Estimated by a model fitted to DFT

With ML-estimated r2SCAN+rVV10, we obtain for P4/nmm SrHCl(001) on Fd-3m ZnRh2O4(100) a work of separation (WoS) of 1.2 J/m2. Calculations on P-4m2 HgCdTe2(100) [zincblende (110)] on P-4m2 Ga2AsP(112) [zincblende (110)] with ML-estimated r2SCAN+rVV10 yield a work of separation (WoS) of 0.5 J/m2.